# Machine-learning estimates for known or invented materials (not first-principles results)

When glassy tin-tellurium (59 at.% Sn and 41 at.% Te) is calculated with ML-r²SCAN+rVV10 (remark: a learned potential made the glass), the elastic modulus is 30 GPa.